TiPt7In2 (I4/mmm)
functional: ML-r2SCAN meta-GGA
hydrostatic bulk modulus: 196 GPa

Ca5GaZn4 (P4/mmm)
functional: ML-r2SCAN meta-GGA
hydrostatic bulk modulus: 38 GPa

Nb2Mn3Sb (P63/mmc, no. 194)
functional: ML-r2SCAN meta-GGA
hydrostatic bulk modulus: 113 GPa

La2V3O9 (P21, no. 4)
functional: ML-r2SCAN+U
hydrostatic bulk modulus: 129 GPa

K2(N3)I (P4/mbm, no. 127)
functional: ML-r2SCAN+rVV10
hydrostatic bulk modulus: 22 GPa

Zr2CuSi (Amm2)
functional: ML-r2SCAN meta-GGA
hydrostatic bulk modulus: 138 GPa

Y4Mg3Se9Br2 (Cc, no. 9)
functional: ML-r2SCAN meta-GGA
hydrostatic bulk modulus: 48 GPa

SrLa2SnN4 (Cmcm)
functional: ML-r2SCAN meta-GGA
hydrostatic bulk modulus: 99 GPa

MoRu3 (Imm2, no. 44)
functional: ML-r2SCAN meta-GGA
hydrostatic bulk modulus: 319 GPa

Cs2Ag2TiTe4 (C222, no. 21)
functional: ML-r2SCAN+rVV10
hydrostatic bulk modulus: 21 GPa

C11H12N4O7S (P1, no. 1)
functional: ML-r2SCAN+rVV10
hydrostatic bulk modulus: 15 GPa

Sm6GaO12 (R-3, no. 148)
functional: ML-r2SCAN meta-GGA
hydrostatic bulk modulus: 150 GPa

Rb2Ga2 (Immm)
functional: ML-r2SCAN+rVV10
hydrostatic bulk modulus: 9 GPa

NbFe4 (I4/m, no. 87)
functional: ML-r2SCAN meta-GGA
hydrostatic bulk modulus: 171 GPa

HgFe(SON)4 (I-4, no. 82)
functional: ML-r2SCAN meta-GGA
hydrostatic bulk modulus: 11 GPa

Ca2Zr3Ti2Al4Pt (C2, no. 5)
functional: ML-r2SCAN meta-GGA
hydrostatic bulk modulus: 88 GPa

Er2Hf3P10Pt12 (Pccm, no. 49)
functional: ML-r2SCAN meta-GGA
hydrostatic bulk modulus: 176 GPa

MoGe3P5 (P4/nmm, no. 129)
functional: ML-r2SCAN+rVV10
hydrostatic bulk modulus: 63 GPa

Ca8Mn2Sn3O16 (Fm-3m, no. 225)
functional: ML-r2SCAN+U
hydrostatic bulk modulus: 122 GPa

Sc4Pt5Ga (P4/mmm, no. 123)
functional: ML-r2SCAN meta-GGA
hydrostatic bulk modulus: 158 GPa

Ti2Ga4AlB3 (P-4m2, no. 115)
functional: ML-r2SCAN meta-GGA
hydrostatic bulk modulus: 131 GPa

Ta2Co8Cu22Ni6Pd3 (Pmmm)
functional: ML-r2SCAN meta-GGA
hydrostatic bulk modulus: 183 GPa

Sc4CrAu2In (R-3m)
functional: ML-r2SCAN meta-GGA
hydrostatic bulk modulus: 90 GPa

Ba4InSn3 (Pmm2)
functional: ML-r2SCAN meta-GGA
hydrostatic bulk modulus: 27 GPa